Surrogate-model predictions

o-HfO2 in Pca21, V_Hf-Mn_i pair; ML-predicted HSE06; binding energy when E_F lies at the conduction band's bottom: -0.41 eV
α-quartz SiO2 in P3221, Ag-on-Si substitution directly beside P substituting for O; ML-estimated HSE06; binding energy with pair and constituents neutral: 6.66 eV
4H-SiC, O in place of one C atom paired with a Fe_i interstitial; estimated HSE06; binding energy (positive if they attract) (Fermi level at the valence band's top): -1.46 eV
silicon, Cl at a site normally held by Si paired with substitutional Sn on the Si site at nearest-neighbour distance; ML-predicted HSE06; Fermi-level-dependent binding energy at the conduction band's bottom: 0.49 eV
sapphire (Al2O3), single Fe atom replacing Al adjacent to an empty Al lattice site; estimated HSE06; binding energy evaluated at the valence band's top: -0.82 eV
SiGe, ordered as zinc blende (the real alloy is random), first-neighbour pair formed by substitutional S on the Si site and one As atom in place of a host Ge atom; ML-estimated HSE06; pair binding energy at total charge 0: 0.96 eV
baddeleyite (ZrO2), S on the O sublattice directly beside the Ga_Zr substitutional defect; ML-predicted HSE06; binding energy, neutral complex from neutral partners: 2.19 eV